Estimates from a network trained on simulations for materials that may not exist.

We ran ML-r²SCAN on TiMo4Cr (space group C2/m) and found that its shear modulus G is 99 GPa.
When Mg14CdTiO16 (space group Pmmm) is calculated with ML-r²SCAN+U, the hole mass is 10.7 mₑ.
When Al0.62Si0.38O0.43N0.84 glass is calculated with ML-r²SCAN with HSE06's shift (remark: a learned potential made the glass; this method failed a lab check), the predicted Tauc gap energy ET is 4.58 eV.
When CaCe2S2Br4 (space group I4/mmm) is calculated with ML-r²SCAN, the hole mass is 15.1 mₑ.
When ordered Sn0.5Ge0.5 (111) (space group P2_1/m) is calculated with ML-r²SCAN, the γ_surf is 0.81 J/m^2.
We ran ML-GGA-PBEsol on Sr6Hf5Ag7B4N (space group P-3m1) and found that its incompressibility is 62 GPa.
When SiO2–La2O3–Y2O3 glass (66.7 mol% SiO2, 22 mol% La2O3, 11.3 mol% Y2O3) is calculated with an ML model of a learned potential, the density is 4.32 g/cm³.
When a neutral N vacancy in ordered Zr0.8Ti0.2N (space group C2/m) (N-rich) is calculated with ML-r²SCAN, the defect formation enthalpy ΔHf is 3.34 eV.
We ran ML-r²SCAN on CuRe in contact with a-HfO2, with 7 O/nm² at the interface (remark: a learned potential made the glass) and found that its rigid work of separation is 2.62 J/m^2.
We ran ML-r²SCAN on KGdThTe6 (space group P21/c) and found that its effective mass of electrons is 0.63 mₑ.
We ran ML-r²SCAN on chromium dissolved at low concentration in Al and found that its ΔH_sol (elemental solute reference) is -0.38 eV.
When the SrCu2O2(101)/LaCrO3(100) heterointerface is calculated with ML-r²SCAN+rVV10 with HSE06 band edges, the VBM of SrCu2O2 relative to LaCrO3 is 0.82 eV.
When largely disordered CdY in contact with a-HfO2 is calculated with ML-r²SCAN (remark: a learned potential made the glass; this method failed a lab check), the WF_eff is 3.34 eV.
When Zn2HF3 (space group P-1) is calculated with ML-r²SCAN, the effective mass of electrons is 0.49 mₑ.
We ran ML-HSE06 with spin-orbit coupling where it matters, over all directions on Tm3ScS6 (space group F222) (carriers: electrons) and found that its effective mass of electrons is 0.56 mₑ.
When glassy Co93Nb7 is calculated with ML-r²SCAN (remark: a learned potential made the glass), the density is 8.92 g/cm³.
When HfO2–Ta2O5–ZrO2 glass (67.5 mol% HfO2, 20.5 mol% Ta2O5, 12 mol% ZrO2) is calculated with ML-r²SCAN with HSE06's shift (remark: a learned potential made the glass; this method failed a lab check), the predicted Tauc gap energy ET is 4.89 eV.
When Cd(0001)/ThO2(110) (fluorite structure) is calculated with ML-r²SCAN+rVV10 (remark: this method failed a lab check), the ideal work of separation (W_sep) is 0.79 J/m^2.
We ran ML-r²SCAN on Mg3Nb in contact with a-HfO2 (remark: a learned potential made the glass) and found that its rigid work of separation is 1.86 J/m^2.
We ran ML-r²SCAN+U on Ni17O24 (space group P1) and found that its formation energy per atom is -0.99 eV atom⁻¹.
We ran ML-r²SCAN on CuTi4V7O28 (space group P1) and found that its total (electronic + ionic) dielectric constant is 29.7.
We ran ML-r²SCAN on crystalline Ag3W in contact with a-HfO2 (remark: a learned potential made the glass; this method failed a lab check) and found that its WF_eff is 4.12 eV.
We ran ML-r²SCAN on Mg2Zn7Se4S5 (space group Pnma) and found that its effective mass of electrons is 0.207 mₑ.
We ran ML-r²SCAN on YTaO4 (space group C2/c) and found that its lattice contribution to the thermal conductivity at 300 K (directional average, single isotope per element, r2SCAN + BTE) is 5.8 W m-1 K-1.